Estimated by a model fitted to DFT

zinc-blende cadmium telluride [F$\bar{4}$3m], migration of the Ru interstitial, doubly positive
functional: ML-predicted r2SCAN meta-GGA
migration barrier: 0.98 eV

beta-Ga2O3 [C2/m], interstitial Li next to interstitial Mn
functional: ML-estimated HSE06 hybrid DFT
remark: shallow levels aren't counted
transition level above valence band (+3/+2): 2.23 eV

wurtzite zinc oxide, complex formed by a vacant Zn site and Y at the Zn position (VZn–YZn)
functional: ML-predicted HSE06 hybrid DFT
binding energy (positive if they attract) (Y_Zn(+1) + v_Zn(0) → Y_Zn–v_Zn(+1)): 0.54 eV

3C-silicon carbide [F$\bar{4}$3m], migration of the In interstitial, triply positive
functional: ML-HSE06 hybrid DFT
migration barrier: 3.45 eV

rutile tin dioxide, complex formed by Ta at the Sn position and C at the O position (TaSn–CO)
functional: ML-estimated HSE06 hybrid DFT
remark: shallow levels aren't counted
transition level above valence band (+3/0): 2.14 eV

disilicon dinitride oxide [Cmc2$_1$], complex formed by Sn at the Si position and Ga at the Si position (SnSi–GaSi)
functional: ML-predicted HSE06 hybrid DFT
binding energy (positive if they attract) (between neutral defects): 0.14 eV

2H-aluminum nitride, complex formed by Y at the Al position and As at the N position (YAl–AsN)
functional: estimated HSE06 hybrid DFT
binding energy (positive if they attract) (As_N(+1) + Y_Al(0) → As_N–Y_Al(+1)): 0.15 eV

B1 magnesium oxide, complex formed by the O self-interstitial and Y at the Mg position (O$_{\mathrm{i}}$–Y$_{\mathrm{Mg}}$)
functional: estimated HSE06 hybrid DFT
binding energy (positive if they attract) (Y_Mg(+1) + O_i(+1) → Y_Mg–O_i(+2)): -0.37 eV

C [Fd-3m], interstitial Li next to interstitial Na
functional: ML-predicted HSE06 hybrid DFT
binding energy (positive if they attract) (between neutral defects): 2.96 eV

IGZO [P2/m], complex formed by interstitial Cr and Nb at the Zn position (Cr$_{\mathrm{i}}$–Nb$_{\mathrm{Zn}}$), ordered alloy structure
functional: estimated HSE06 hybrid DFT
remark: shallow levels aren't counted
transition level below conduction band (+5/+3): 1.59 eV

ordered Hf$_{0.5}$Zr$_{0.5}$O$_2$ [Pc], complex formed by Ti at the Hf position and As at the Hf position (TiHf–AsHf), ordered alloy structure
functional: surrogate HSE06 hybrid DFT
remark: shallow levels aren't counted
transition level above valence band (-2/-4): 4.89 eV

BN [F-43m], Ca on B's site next to Mo on B's site
functional: ML-predicted HSE06 hybrid DFT
remark: shallow levels aren't counted
transition level above valence band (+2/+1): 1.77 eV

m-hafnium oxide, complex formed by In at the Hf position and Br at the O position (InHf–BrO)
functional: estimated HSE06 hybrid DFT
binding energy (positive if they attract) (Br_O(+3) + In_Hf(+1) → Br_O–In_Hf(+4)): 0.95 eV

zirconium silicate [I4$_1$/amd], complex formed by Ti at the Zr position and Cu at the Si position (TiZr–CuSi)
functional: surrogate HSE06 hybrid DFT
remark: shallow levels aren't counted
transition level above valence band (0/-1): 1.45 eV

2H-tungsten disulfide [P6$_3$/mmc], complex formed by interstitial Mn and a vacant S site (Mn$_{\mathrm{i}}$–Va$_{\mathrm{S}}$)
functional: ML-estimated HSE06 hybrid DFT
binding energy (positive if they attract) (Fermi level at the valence band's top): 1.21 eV

wurtzite gallium nitride, complex formed by interstitial C and Hf at the Ga position (C$_{\mathrm{i}}$–Hf$_{\mathrm{Ga}}$)
functional: ML-estimated HSE06 hybrid DFT
binding energy (positive if they attract) (Hf_Ga(+1) + C_i(-1) → Hf_Ga–C_i(0)): 1.23 eV